Properties predicted by machine learning for real and hypothetical materials (not simulated directly)

ML-r²SCAN+rVV10 run on C12H18O7 in P-1 finished: bulk elastic modulus = 14 GPa
ML-DFT-HSE06 run on amorphous SiO2-La2O3-TiO2 (molar ratio 71.8:17.6:10.6) (remark: a learned potential made the glass) finished: predicted E_gap (incl. tail states) = 5.0 eV